formula, functional, remark, average cation CN
HfO₂-SiO₂-CaO-Al₂O₃ glass (molar ratio 45.9:30.6:21.4:2), ML-r²SCAN+rVV10, a learned potential made the glass, 5.47
Al₂O₃-MgO-GeO₂ glass (molar ratio 43.9:30.2:25.9), ML-r²SCAN+rVV10, a learned potential made the glass, 4.61
amorphous Ta77Mg23 oxide, ML-r²SCAN+rVV10, a learned potential made the glass, 5.57
Ta₂O₅-Na₂O-SiO₂ glass (molar ratio 47.9:20.2:31.9), ML-r²SCAN+rVV10, a learned potential made the glass, 5.33